Surrogate-model predictions

At the ML-estimated r²SCAN+rVV10 level, β-Mg2V2O7 (001) with an orthorhombic ScSi (001) overlayer (remark: this method failed a lab check: work of separation) shows a work of separation of 1.5 J/m².
At the ML-estimated r²SCAN+rVV10 level, the Cr (110)/BaWO4 (101) interface (remark: this method failed a lab check: a work of adhesion's change between two substrates) shows a work of separation of 0.7 J/m².
At the ML-estimated r²SCAN+rVV10 level, hexagonal WN (0001) with a hexagonal NbN (10-10) overlayer shows a work of separation of 4 J/m².
According to ML-estimated r²SCAN+rVV10, orthorhombic K2PtS2 (001) with a MAX-phase Ti2AlN (0001) overlayer (remark: this method failed a lab check: work of separation) has a work of separation of 0.5 J/m².
According to ML-estimated r²SCAN+rVV10, hexagonal YCuO2 (11-20) with a cubic RbGeI3 (100) overlayer has a work of separation of 0.7 J/m².
According to ML-estimated r²SCAN+rVV10, cubic LuRh2 (111) with a pyrite-type PdSb2 (111) overlayer has a work of separation of 3.2 J/m².
At the ML-estimated r²SCAN+rVV10 level, orthorhombic Mo2C (101) with a delafossite PtCoO2 (01-12) overlayer shows a work of separation of 3.1 J/m².
According to ML-estimated r²SCAN+rVV10, monoclinic HgCdO2 (100) with a bcc Nb (110) overlayer (remark: this method failed a lab check: work of separation) has a work of separation of 3.7 J/m².
At the ML-estimated r²SCAN+rVV10 level, orthorhombic BaH2 (100) with a cubic SrHg (110) overlayer (remark: this method failed a lab check: work of separation) shows a work of separation of 0.7 J/m².
According to ML-estimated r²SCAN+rVV10, tetragonal Ni3P (101) with a fcc Al (111) overlayer has a work of separation of 3.3 J/m².
According to ML-estimated r²SCAN+rVV10, Pnma GeS(001) on Pnma YAlO3(100) has a work of separation of 0.6 J/m².
At the ML-estimated r²SCAN+rVV10 level, rock-salt NdTe (100) with a cubic Yb (110) overlayer shows a work of separation of 1 J/m².
According to ML-estimated r²SCAN+rVV10, tetragonal ScPO4 (100) with a hexagonal MoSe2 (0001) overlayer has a work of separation of 0.4 J/m².
According to ML-estimated r²SCAN+rVV10, matlockite-type PbBrF (001) with an orthorhombic CrB (111) overlayer (remark: this method failed a lab check: work of separation) has a work of separation of 0.5 J/m².
At the ML-estimated r²SCAN+rVV10 level, zircon-type HfSiO4 (101) with a fcc Cu (111) overlayer (remark: this method failed a lab check: work of separation) shows a work of separation of 1.1 J/m².
According to ML-estimated r²SCAN+rVV10, bcc V (100) with an orthorhombic YGe3 (001) overlayer has a work of separation of 3.1 J/m².
At the ML-estimated r²SCAN+rVV10 level, R-3m NaYS2(10-14) on Pm-3m ScF3(100) shows a work of separation of 0.9 J/m².
At the ML-estimated r²SCAN+rVV10 level, orthorhombic BaPbO3 (001) with a rhombohedral KTbS2 (10-14) overlayer shows a work of separation of 0.9 J/m².
According to ML-estimated r²SCAN+rVV10, Pn-3m SiC2N4(110) on Pm-3m Ca3BiN(110) has a work of separation of 1.1 J/m².
At the ML-estimated r²SCAN+rVV10 level, trirutile MgSb2O6 (100) with a cubic HfC (100) overlayer (remark: this method failed a lab check: work of separation) shows a work of separation of 1.9 J/m².
According to ML-estimated r²SCAN+rVV10, rock-salt LiI (110) with a cubic BaNbO3 (110) overlayer (remark: this method failed a lab check: work of separation) has a work of separation of 1.3 J/m².
At the ML-estimated r²SCAN+rVV10 level, cubic ZrMo2 (111) with a CsCl-type PrCd (111) overlayer shows a work of separation of 3.8 J/m².
At the ML-estimated r²SCAN+rVV10 level, I4/mcm Cr5B3(101) on Pm-3m LuPd(111) shows a work of separation of 3.6 J/m².
At the ML-estimated r²SCAN+rVV10 level, α-Ga (111) with a cubic LaPb3 (110) overlayer shows a work of separation of 1.5 J/m².
According to ML-estimated r²SCAN+rVV10, orthorhombic Sr3As4 (110) with a rhombohedral Ni3S2 (10-11) overlayer (remark: this method failed a lab check: work of separation) has a work of separation of 1 J/m².
At the ML-estimated r²SCAN+rVV10 level, cubic Ti2C (111) with an orthorhombic W2C (101) overlayer shows a work of separation of 5.1 J/m².